Formula	Symmetry	Case	Functional	Remark	Result
CrSrO$_{4}$	P$\bar{1}$	(01$\bar{1}$) surface plane, from the bulk band edges	ML-r2SCAN meta-GGA	-	ionization potential 7.41 eV
In$_{8}$Ru(PF$_{6}$)$_{7}$F$_{6}$	P$\bar{1}$	-	ML-r2SCAN meta-GGA	-	shear modulus 5.2 GPa
Pd8Si	I4/mmm	-	ML-r2SCAN meta-GGA	-	resistivity at 300 K 12.7 μΩ cm
P6$_{3}$mc CuI(10$\bar{1}$0)/Fm$\bar{3}$m SrO(100) stack	-	-	ML-r²SCAN+rVV10 with HSE06 band edges	-	valence offset (film less substrate) 0.97 eV
ThTaZn$_{2}$CoPd	Pnma	Co and Pd on each other's sites, charge: 0	ML-r2SCAN meta-GGA	-	energy to exchange two nearby atoms 0.06 eV
In$_{0.8125}$Ga$_{0.1875}$As$_{0.5625}$P$_{0.4375}$/AlSb heterojunction, pseudomorphic on InP(001)	-	-	ML-HSE06 with spin–orbit coupling	this method failed a lab check	electron barrier from the first layer into the second 0.79 eV
BaPtNbO$_{6}$	P312	-	ML-r2SCAN meta-GGA	-	shear modulus 31.0 GPa
amorphous 71.8SiO$_{2}$-16B$_{2}$O$_{3}$-12.2P$_{2}$O$_{5}$ (mol%)	-	-	ML-r²SCAN with HSE06's shift	a learned potential made the glass; this method failed a lab check	predicted Tauc gap 7.91 eV
AgPd4As3	P-3m1	-	ML-r²SCAN+rVV10	-	shear modulus 22.3 GPa
nickel containing dissolved rhodium at 700 kelvin	-	-	ML-r2SCAN meta-GGA	-	free energy of segregation to grain boundaries -0.25 eV
CsTh$_{2}$AsP$_{2}$	P$\bar{3}$m1	-	ML-r²SCAN+rVV10	-	mean electron effective mass 0.43 electron masses
C2/m Al$_{2}$O$_{3}$(100)/Fd$\bar{3}$m Si(100) stack	-	-	ML-r²SCAN+rVV10 with HSE06 band edges	-	valence offset (film less substrate) -3.86 eV